Surrogate-model predictions

Within ML-r²SCAN+rVV10, cubic GaP(110)/orthorhombic Sr₃P₄(010) is found to have a work of separation of 0.9 J/m². monoclinic NbSb₂(001)/cubic CdO(100) was studied in ML-r²SCAN+rVV10 (remark: this method failed a lab check: work of separation), where its work of separation equals 2.1 J/m². P4/mmm TiAl(110) on Fm-3m BaTe(100) was studied in ML-r²SCAN+rVV10 (remark: this method failed a lab check: work of separation), where its work of separation equals 0.8 J/m². Within ML-r²SCAN+rVV10, orthorhombic FeAs₂(010)/trigonal BaZnO₂(0001) is found to have a work of separation of 0.9 J/m². cubic YSe(100)/tetragonal La₂BiO₂(101) was studied in ML-r²SCAN+rVV10, where its work of separation equals 1.1 J/m². rhombohedral RbTbSe₂(10-11)/trigonal Er₂O₂Se(0001) was studied in ML-r²SCAN+rVV10, where its work of separation equals 0.3 J/m². cubic Nb₃Al₂C(100)/cubic Bi₂Ru₂O₇(100) was studied in ML-r²SCAN+rVV10, where its work of separation equals 4.8 J/m². tetragonal MgSiAs₂(001)/cubic LuN(100) was studied in ML-r²SCAN+rVV10, where its work of separation equals 0.6 J/m². Within ML-r²SCAN+rVV10, Pm-3m Fe4N(110) on C2/c Cu6Sn5(001) is found to have a work of separation of 3.1 J/m². Within ML-r²SCAN+rVV10, orthorhombic Nb₂B₃(010)/trigonal Si₃N₄(10-10) (remark: this method failed a lab check: work of separation) is found to have a work of separation of 3.5 J/m². Within ML-r²SCAN+rVV10, cubic Nb(110)/cubic Pd(100) is found to have a work of separation of 5.4 J/m². R-3m Y2C(0001) on P63/mmc Co(10-11) was studied in ML-r²SCAN+rVV10, where its work of separation equals 3.4 J/m². Within ML-r²SCAN+rVV10, hexagonal PtSb(10-10)/tetragonal MgGeP₂(110) (remark: this method failed a lab check: work of separation) is found to have a work of separation of 1.4 J/m². Im-3m Na(110) on Fm-3m Al(110) was studied in ML-r²SCAN+rVV10, where its work of separation equals 0.9 J/m². cubic TiN(100)/cubic HgPo(100) was studied in ML-r²SCAN+rVV10, where its work of separation equals 1.3 J/m². TiO₂(100) (P4₂/mnm)/cubic BAs(110) was studied in ML-r²SCAN+rVV10, where its work of separation equals 0.6 J/m². Within ML-r²SCAN+rVV10, cubic TiIr₃(110)/cubic LiI(100) (remark: this method failed a lab check: work of separation) is found to have a work of separation of 1.1 J/m². Fm-3m TbAs(100) on P63/mmc AgAlO2(10-10) was studied in ML-r²SCAN+rVV10 (remark: this method failed a lab check: work of separation), where its work of separation equals 1 J/m². I-42m V3S(110) on I4/mcm Mo5Si3(100) was studied in ML-r²SCAN+rVV10, where its work of separation equals 4.2 J/m². Co(0001)/TaN(001) (rock salt type) was studied in ML-r²SCAN+rVV10 (remark: this method has passed no lab check, and failed one on pairs that react), where its work of separation equals 3.9 J/m². trigonal Nd₂O₂Se(0001)/rhombohedral NaYS₂(0001) was studied in ML-r²SCAN+rVV10, where its work of separation equals 0.6 J/m². Within ML-r²SCAN+rVV10, orthorhombic Ga(111)/cubic Mg₃NF₃(100) (remark: this method failed a lab check: work of separation) is found to have a work of separation of 0.9 J/m². Within ML-r²SCAN+rVV10, Ce(111)/MnP-structured NiSi(210) (remark: this method has passed no lab check, and failed one on pairs that react) is found to have a work of separation of 3.3 J/m². Within ML-r²SCAN+rVV10, tetragonal FeNi(100)/tetragonal Cu₂CdSiTe₄(110) (remark: this method failed a lab check: work of separation) is found to have a work of separation of 1.8 J/m². Within ML-r²SCAN+rVV10, Be(0001) on Ta-ended TaN(0001) (tungsten carbide structure) (remark: this method has passed no lab check, and failed one on pairs that react) is found to have a work of separation of 5 J/m². orthorhombic P(010)/orthorhombic YScO₃(100) was studied in ML-r²SCAN+rVV10, where its work of separation equals 0.5 J/m². tetragonal BaNb₄O₆(001)/hexagonal Sc₂O₂S(0001) was studied in ML-r²SCAN+rVV10 (remark: this method failed a lab check: work of separation), where its work of separation equals 1.3 J/m². Within ML-r²SCAN+rVV10, cubic Pt(111)/cubic BeSe(111)A (remark: this method failed a lab check: work of separation) is found to have a work of separation of 1.6 J/m². cubic Y₂C₃(110)/cubic YPt₃(110) was studied in ML-r²SCAN+rVV10, where its work of separation equals 4.1 J/m². Within ML-r²SCAN+rVV10, Pm-3m SrMg(100) on P63mc BeO(10-10) (remark: this method failed a lab check: work of separation) is found to have a work of separation of 1 J/m². Within ML-r²SCAN+rVV10, cubic ZnSe(100)/orthorhombic InGaN₂(100) [wurtzite (11-20)] is found to have a work of separation of 1.6 J/m². Within ML-r²SCAN+rVV10, tetragonal Hf₅Te₄(110)/tetragonal NbRu(101) is found to have a work of separation of 2.4 J/m².